# Predictions of a model fitted to DFT

ML-HSE06, on the structure from r2SCANh run on Al3In2Y3O12 in Ia-3d finished: electronic permittivity in HSE06 = 3.43
ML-r2SCAN run on Al3MgGeN5 in P2/m finished: electronic permittivity = 4.49
ML-B3LYP run on TlC4N4H2 in C2/c finished: electronic permittivity = 3.10
ML-HSE06 run on ScMgCeN3 in Imm2 finished: electronic permittivity = 8.3
ML-r2SCAN+U and HSE06 run on FeCrCe2O6 in Pm finished: electronic permittivity = 5.35
ML-r2SCAN run on ordered CdTe0.8S0.2 in P3m1 finished: electronic permittivity by r2SCAN = 7.06
ML-r2SCAN run on RbAsSeO6 in P42nm finished: electronic permittivity by r2SCAN = 3.87
ML-r2SCAN and r2SCAN+rVV10 run on Sr2CaSnSe4 in P2/m finished: electronic permittivity = 6.42
ML-HSE06 run on Cu8ScGa7O16 in C2/m finished: electronic permittivity = 4.75
ML-r2SCAN run on TiCa2S4 in P-1 finished: electronic permittivity by r2SCAN = 5.49
ML-r2SCAN and HSE06 run on MgGe2Te3 in Immm finished: electronic permittivity = 25.6
ML-HSE06 run on BaGeP8Se9 in P-421m finished: electronic permittivity = 6.16